{"compound": "Ca6WIr", "space_group": "Amm2", "method": "ML-r2SCAN", "permittivity at 633 nm (ε1)": -5.6}
{"compound": "Ca5Zr5CoRuPb6", "space_group": "I4mm", "method": "ML-r2SCAN", "permittivity at 633 nm (ε1)": 5.4}
{"compound": "MoMnRuSn", "space_group": "F-43m", "method": "ML-r2SCAN", "permittivity at 633 nm (ε1)": 11.9}
{"compound": "KFe6Co6Ge6", "space_group": "P-6", "method": "ML-r2SCAN", "permittivity at 633 nm (ε1)": 0.0}
{"compound": "PbHgO", "space_group": "P4/nmm", "method": "ML-r2SCAN+rVV10", "permittivity at 633 nm (ε1)": 15.8}
{"compound": "ZrTaIn", "space_group": "I4mm", "method": "ML-r2SCAN", "permittivity at 633 nm (ε1)": 5.9}
{"compound": "Tb5Be39Si26", "space_group": "Fm-3m", "method": "ML-r2SCAN", "permittivity at 633 nm (ε1)": 10.8}
{"compound": "Pt12ScIn3", "space_group": "P21/m", "method": "ML-r2SCAN", "permittivity at 633 nm (ε1)": 3.5}
{"compound": "La2Rh3Zn", "space_group": "Fmmm", "method": "ML-r2SCAN", "permittivity at 633 nm (ε1)": 3.0}
{"compound": "BaCu5Bi3", "space_group": "Cmcm", "method": "ML-r2SCAN", "permittivity at 633 nm (ε1)": 2.3}
{"compound": "GaY2", "space_group": "P-3m1", "method": "ML-r2SCAN", "permittivity at 633 nm (ε1)": 1.8}
{"compound": "K2Hf10Tl3Te6Se4", "space_group": "Amm2", "method": "ML-r2SCAN+rVV10", "permittivity at 633 nm (ε1)": 7.5}
{"compound": "BaPdAl", "space_group": "P-421m", "method": "ML-r2SCAN", "permittivity at 633 nm (ε1)": -7.6}
{"compound": "Ga5Cu2Ge", "space_group": "Pbam", "method": "ML-r2SCAN", "permittivity at 633 nm (ε1)": -32.9}
{"compound": "ScRhPdZn", "space_group": "Pmmm", "method": "ML-r2SCAN", "permittivity at 633 nm (ε1)": -0.2}
{"compound": "Sc4RuPt2", "space_group": "Cmc21", "method": "ML-r2SCAN", "permittivity at 633 nm (ε1)": -1.2}
{"compound": "Ti12CuIn3", "space_group": "P4/mmm", "method": "ML-r2SCAN", "permittivity at 633 nm (ε1)": -2.4}
{"compound": "Sc2NiMgAl4", "space_group": "Amm2", "method": "ML-r2SCAN", "permittivity at 633 nm (ε1)": -2.9}
{"compound": "NiAuO2", "space_group": "P63/mmc", "method": "ML-r2SCAN", "permittivity at 633 nm (ε1)": 1.4}
{"compound": "Cu2AgSiSe4", "space_group": "I-42m", "method": "ML-r2SCAN", "permittivity at 633 nm (ε1)": 4.9}
{"compound": "La5RuPb3", "space_group": "P63/mcm", "method": "ML-r2SCAN", "permittivity at 633 nm (ε1)": 4.4}
{"compound": "Ga5Zn", "space_group": "P4/mmm", "method": "ML-r2SCAN", "permittivity at 633 nm (ε1)": -50.5}
{"compound": "CuGeAsRh", "space_group": "P63mc", "method": "ML-r2SCAN", "permittivity at 633 nm (ε1)": -0.6}
{"compound": "CuNi2Pt3", "space_group": "P2/m", "method": "ML-r2SCAN", "permittivity at 633 nm (ε1)": -14.4}